Surrogate-model predictions

Q: What does surrogate HSE06 give for a nearest-neighbor pair of a missing hafnium atom and a La_Hf substitution in monoclinic HfO2 [P21/c]?
A: The binding energy of the pair in charge state 0 is 1.34 eV.